# ML estimates for known or invented materials (not calculations)

crystal, space group, system, theory, remark, result
Fm-3m HfO2(111) on Pnma Sb2S3(100), -, -, ML-r2SCAN+rVV10, this method failed a lab check, interfacial work of separation 0.42 J/m2
Be4As2Te(001) slab, "I-4m2, No. 119", -, ML-r2SCAN, -, ionisation energy 4.96 eV
LaPtSiN, P4/nmm, -, ML-r2SCAN, -, shear elastic modulus 69 GPa
Na4HgSb2, R-3m, -, ML-HSE06, -, estimated band gap Eg 1.15 eV
BaNiCr2O8 (barium nickel chromium oxide), "C2/m, No. 12", "(100) face, from the bulk band edges", ML-r2SCAN+U, -, ionisation energy 8.33 eV
beta-BaZrF6, -, K_Ba, ML-r2SCAN with HSE06 band edges, further charges may be stable, (0/1−) CTL above the VBM 2.30 eV
amorphous Fe79Hf16Al5 oxide, -, -, ML-r2SCAN with HSE06's shift, a learned potential made the glass; this method failed a lab check, estimated Tauc bandgap Eg 3.96 eV
Al2Cd2GaFeSi2As8, "P-1, No. 2", -, ML-r2SCANh, -, high-frequency dielectric constant 11.2
K4BaCa2Ag2O12, "P1, No. 1", -, ML-r2SCAN, -, conduction-band effective mass 4.5 m₀
As(0001)/ML PtS2 contact, -, -, ML-r2SCAN+rVV10 with HSE06 band edges, this method failed a lab check, electron barrier height 0.43 eV
LaY2Co2Cu2O5, "P4/mmm, No. 123", -, ML-r2SCAN, -, bulk modulus 135 GPa
Ba3Ti8Mo3N14 (barium titanium molybdenum nitride), "P-3m1, No. 164", -, ML-r2SCAN, -, bulk modulus 208 GPa
cubic MgO(100)/tetragonal Nb5Si3(100) interface, -, -, ML-r2SCAN+rVV10, this method failed a lab check, interfacial work of separation 1.30 J/m2
amorphous Ti67Sn22Zr11 oxide, -, -, ML-r2SCAN, a learned potential made the glass, low-frequency dielectric constant 24.7
amorphous Hf-Zr-Bi-O (cation ratio Hf:Zr:Bi = 57:22:21), -, -, ML-r2SCAN+rVV10, a learned potential made the glass, formation energy E_f -3.28 eV per atom
Sc3Ag10Te2Rh9, "Immm, No. 71", -, ML-r2SCAN, -, plasma frequency ωp 3.23 eV
Al(111)/ML GeS contact, -, -, ML-r2SCAN+rVV10 with HSE06 band edges, this method failed a lab check, electron barrier height 0.90 eV
amorphous Ge74Y26 oxynitride with 13% N, -, -, an ML model of a learned potential, -, mass per unit volume 4.19 g/cm³
ordered Hg0.5Cd0.5Te, "P3m1, No. 156", "Li_Cd, in the growth that favours it most", ML-r2SCAN+rVV10 with HSE06 band edges, further charges may be stable, formation energy (EF = Eg/2) 0.25 eV
MnHf2S2 (manganese hafnium sulfide), "Ibam, No. 72", -, ML-r2SCAN, -, estimated band gap Eg 0.00 eV
"amorphous silicon-antimony-selenium (39 at.% Si, 4 at.% Sb and 57 at.% Se)", -, -, ML-r2SCAN+D3, a learned potential made the glass, estimated band gap excluding tail states 2.08 eV
ScTi/a-SiO2, -, -, ML-r2SCAN, a learned potential made the glass, unrelaxed work of separation 3.65 J/m2
a-Sc0.6B0.4O1.5/GaSb interface, -, -, ML-r2SCAN with hybrid band edges, a learned potential made the glass; this method failed a lab check, conduction band offset (Sc0.6B0.4O1.5 minus GaSb) 2.76 eV
Li(NH3)At, "P2_1, No. 4", "neutral v_H, H-rich", ML-r2SCAN, -, E_f 1.80 eV